ML-RPBE predicts that the Cu6CoCr2O7 (11-20) surface (#156) has a RPBE-calculated hydrogen adsorption energy ΔE_H* of -0.23 eV.
ML-r²SCAN gives the Al45Pd7 (20-1) surface (#12) a H adsorption energy (r2SCAN) of -0.24 eV.
an ML model of the study of adsorption in HSE06 (starting from r2SCAN's structures) predicts that the NiCu9 (001) surface (#47) has a ΔE_S* (HSE06) of -1.63 eV.
ML-RPBE predicts that the Sn2Co2U (001) surface (#139) has a RPBE-calculated carbon adsorption energy ΔE_C* of 2.59 eV.
ML-RPBE predicts that the Sr3Si4P6 (100) surface (#11) has a RPBE-calculated hydrogen adsorption energy ΔE_H* of 0.06 eV.
an ML model of the study of adsorption in HSE06+D4 (starting from r2SCAN's structures) predicts that the Mg2Ge2AsN3 (110) surface (#5) has a HSE06+D4 adsorption energy of sulfur of -1.01 eV.
ML-BEEF-vdW, on RPBE's structures predicts that the Mg5Pd3 (111) surface (#63) has a CO adsorption energy (BEEF-vdW) of -0.69 eV.
ML-RPBE predicts that the MgReSi (001) surface (#129) has a RPBE-calculated oxygen adsorption energy ΔE_O* of -0.97 eV.
ML-RPBE predicts that the ScSeS (511) surface (#62) has a RPBE-calculated oxygen adsorption energy ΔE_O* of 0.71 eV.
ML-RPBE predicts that the MgLiN (110) surface (#216) has a RPBE-calculated oxygen adsorption energy ΔE_O* of 0.53 eV.
ML-RPBE gives the Pb7Pt9Pd14 (211) surface (#229) a RPBE-calculated carbon adsorption energy ΔE_C* of 2.25 eV.
ML-r²SCAN gives the (0001) surface of MgPt3Tm2 (P63/mmc) an E_ads of CH3 (r2SCAN) of 0.22 eV.
ML-RPBE predicts that the ordered FeGa1.5Al2.5 (011) surface (#4) has a RPBE adsorption energy of OH of -1.17 eV.
ML-r²SCAN predicts that the CuSmAs2 (102) surface (#129) has a F adsorption energy (r2SCAN) of -2.08 eV.
ML-RPBE gives the Y16Si31P (101) surface (#42) a RPBE adsorption energy of CO of -0.80 eV.
ML-r²SCAN predicts that the BeRu (010) surface (#63) has an O adsorption energy (r2SCAN) of -0.90 eV.
ML-RPBE predicts that the Sn4NiScLa8 (111) surface (#99) has a RPBE-calculated hydrogen adsorption energy ΔE_H* of -0.84 eV.
an ML model of the study of adsorption in HSE06+D4 (starting from r2SCAN's structures) gives the Re2Zn3C (100) surface (#213) an energy of adsorption of CO from the D4-corrected HSE06 hybrid functional of -2.35 eV.
ML-BEEF-vdW, on RPBE's structures gives the Co5Ge (0001) surface (#164) a CO adsorption energy (BEEF-vdW) of -1.27 eV.
an ML model of the study of adsorption in HSE06+D4 (starting from r2SCAN's structures) gives the Pt3Sc (100) surface (#221) a HSE06+D4 adsorption energy of sulfur of -2.54 eV.
an ML model of the study of adsorption in HSE06 (starting from r2SCAN's structures) predicts that the Ni2TiSi2 (001) surface (#139) has a ΔE_H* (HSE06) of -0.48 eV.
ML-RPBE predicts that the (111) surface of MnIrGa2 (P4/mmm) has a RPBE-calculated sulfur adsorption energy ΔE_S* of -1.07 eV.
ML-RPBE predicts that the (10-10) surface of Zr2InGe (P63/mmc) has a RPBE-calculated hydrogen adsorption energy ΔE_H* of -0.42 eV.
ML-r²SCAN predicts that the CuSc5SiTe2O5 (01-11) surface (#156) has an E_ads of NH3 (r2SCAN) of -1.15 eV.